Compound & Symmetry & Functional & Result \\
\hline
LaPtF7 & P21/c & ML-r2SCAN meta-GGA & effective hole mass 12.3 m₀ \\
NaSe$_4$VZn$_2$ & P$\bar{4}$2m, no. 111 & ML-r2SCAN+rVV10 & effective hole mass 2.73 m₀ \\
AsCaCl$_6$Li & C2, no. 5 & ML-r2SCAN+rVV10 & effective hole mass 3.5 m₀ \\
Ag$_7$BrP$_{10}$ & P$\bar{3}$1m, no. 162 & ML-r2SCAN meta-GGA & effective hole mass 0.65 m₀ \\
tin ditelluride & I$\bar{4}$2d, no. 122 & ML-r2SCAN+rVV10 & effective hole mass 0.49 m₀ \\
Be$_4$SeTe$_3$ & P1, no. 1 & ML-HSE06 with spin-orbit coupling where it matters, averaged at 300 K, over all directions & avg. m$_h$* at the HSE06 level 0.43 m₀ \\
H11C11Se & P-1 & ML-r2SCAN+rVV10 & effective hole mass 3.4 m₀ \\
CsO$_6$SbTi$_2$ & P$\bar{1}$, no. 2 & ML-r2SCAN+U & effective hole mass 5.7 m₀ \\
BeSnTe$_4$Tl$_2$ & I$\bar{4}$2m, no. 121 & ML-r2SCAN+rVV10 & effective hole mass 0.45 m₀ \\
BaSrNiWO6 & C2 & ML-r2SCAN meta-GGA & effective hole mass 3.4 m₀ \\
Cl$_8$H$_{20}$Mn$_{10}$S$_4$ & P$\bar{1}$, no. 2 & ML-r2SCAN+rVV10 & effective hole mass 9.9 m₀ \\
Ag$_3$S$_6$Sc$_2$Tb & C2/m, no. 12 & ML-r2SCAN meta-GGA & effective hole mass 0.64 m₀ \\
S$_{14}$Si$_2$Y$_6$Zn & P3, no. 143 & ML-r2SCAN+rVV10 & effective hole mass 2.31 m₀ \\
MnO$_4$SnTl$_2$ & I$\bar{4}$, no. 82 & ML-r2SCAN+U & effective hole mass 3.7 m₀ \\
InSiCN & Pmm2 & ML-r2SCAN meta-GGA & effective hole mass 0.48 m₀ \\
Be2NiSiSe4 & I-4 & ML-HSE06 with spin-orbit coupling where it matters, averaged at 300 K, over all directions & avg. m$_h$* at the HSE06 level 0.71 m₀ \\